Surrogate-model predictions

I41/amd WB(112) on P42/mnm RuO2(110) by ML-predicted r2SCAN+rVV10 -> work of separation 2.78 J/m²
iridium(110) (Fm-3m) covered by tantalum diarsenide (10-1) (C2/m) by ML-predicted r2SCAN+rVV10 -> work of separation 3.42 J/m²
Fd-3m LaNi2(100) on Fm-3m Rb2O(100) by ML-predicted r2SCAN+rVV10 (remark: this method failed a lab check: work of separation) -> work of separation 1.14 J/m²
Im-3m Cs(110) on I41md NbAs(101) by ML-predicted r2SCAN+rVV10 -> work of separation 1.25 J/m²
Pd13Te3(111) (Fd-3m) covered by Ti2AlN(0001) (P63/mmc) by ML-predicted r2SCAN+rVV10 -> work of separation 4.38 J/m²
potassium bismuthide (0001) (P63/mmc) covered by PtCoO2(0001) (R-3m) by ML-predicted r2SCAN+rVV10 (remark: this method failed a lab check: work of separation) -> work of separation 2.17 J/m²
Fm-3m HfO2(110) on Fm-3m PbSe(110) by ML-predicted r2SCAN+rVV10 -> work of separation 0.77 J/m²
I4/mmm La2BiO2(103) on P21/c ZnAs2(010) by ML-predicted r2SCAN+rVV10 (remark: this method failed a lab check: work of separation) -> work of separation 0.76 J/m²
molybdenum(111) (Im-3m) covered by zirconium digermanide (010) (Cmcm) by ML-predicted r2SCAN+rVV10 -> work of separation 3.87 J/m²
ruthenium(10-11) (P63/mmc) covered by carbon(0001) (P63/mmc) by ML-predicted r2SCAN+rVV10 -> work of separation 0.55 J/m²
P6/mmm AlB2(10-12) on I4/mmm Sr2ZnN2(001) by ML-predicted r2SCAN+rVV10 (remark: this method failed a lab check: work of separation) -> work of separation 1.55 J/m²
P63/mmc Hf(10-11) on Fm-3m CoSi2(111) by ML-predicted r2SCAN+rVV10 -> work of separation 4.01 J/m²
Fm-3m Ir(110) on I4/mmm Ca4As2O(101) by ML-predicted r2SCAN+rVV10 (remark: this method failed a lab check: work of separation) -> work of separation 2.41 J/m²
Pm-3m ThTe(110) on P4/mmm MnPt(101) by ML-predicted r2SCAN+rVV10 -> work of separation 2.46 J/m²
PrMg2(111) (Fd-3m) covered by hafnium dodecaboride (111) (Fm-3m) by ML-predicted r2SCAN+rVV10 -> work of separation 3.87 J/m²
Fd-3m LaMg2(111) on F-43m CuI(110) by ML-predicted r2SCAN+rVV10 (remark: this method failed a lab check: work of separation) -> work of separation 1.39 J/m²
lead telluride (100) (Fm-3m) covered by ruthenium dioxide (110) (P42/mnm) by ML-predicted r2SCAN+rVV10 (remark: this method failed a lab check: work of separation) -> work of separation 0.91 J/m²
Fm-3m NdSb(100) on R-3 Mo3Te4(10-11) by ML-predicted r2SCAN+rVV10 -> work of separation 0.84 J/m²
BaPd(111) (Cmcm) covered by lutetium(0001) (P63/mmc) by ML-predicted r2SCAN+rVV10 -> work of separation 2.07 J/m²
ferric oxide (0001) (R-3c) covered by tantalum digermanide (0001) (P6222) by ML-predicted r2SCAN+rVV10 (remark: this method failed a lab check: work of separation) -> work of separation 2.22 J/m²
cesium bromide (110) (Pm-3m) covered by zirconium silicate (100) (I41/amd) by ML-predicted r2SCAN+rVV10 -> work of separation 0.68 J/m²
Pnma NiSi(001) on Pm-3n Nb3Pt(100) by ML-predicted r2SCAN+rVV10 -> work of separation 4.7 J/m²
Ca4Bi2O(001) (I4/mmm) covered by cobalt monogermanide (100) (C2/m) by ML-predicted r2SCAN+rVV10 (remark: this method failed a lab check: work of separation) -> work of separation 1.24 J/m²
Sr4As2O(001) (I4/mmm) covered by Ag2BaSnS4(001) (I222) by ML-predicted r2SCAN+rVV10 -> work of separation 0.83 J/m²
gold(I) iodide (001) (P42/ncm) covered by beryllium oxide (10-10) (P63mc) by ML-predicted r2SCAN+rVV10 -> work of separation 0.28 J/m²
barium triselenide (101) (P-421m) covered by SrIn2P2(0001) (P63/mmc) by ML-predicted r2SCAN+rVV10 -> work of separation 1.03 J/m²
P63/mmc WB2(10-12) on I4/mmm PbF4(001) by ML-predicted r2SCAN+rVV10 (remark: this method failed a lab check: work of separation) -> work of separation 3.52 J/m²
iron(100) (Im-3m) covered by aluminum diboride (10-12) (P6/mmm) by ML-predicted r2SCAN+rVV10 -> work of separation 4.09 J/m²
nickel(001) on a calcite-structured calcium carbonate (10−14) substrate by ML-predicted r2SCAN+rVV10 (remark: this method failed a lab check: a work of adhesion's change between two substrates) -> work of separation 0.93 J/m²
AuZn(100) (Pm-3m) covered by LiGa(111) (Fd-3m) by ML-predicted r2SCAN+rVV10 -> work of separation 1.8 J/m²
TiW(111) (Fd-3m) [bcc (111)] covered by nickel carbide (01-12) (R-3c) by ML-predicted r2SCAN+rVV10 -> work of separation 5.57 J/m²
strontium(10-10) (P63/mmc) covered by dimolybdenum carbide (111) (Pbcn) by ML-predicted r2SCAN+rVV10 -> work of separation 2.26 J/m²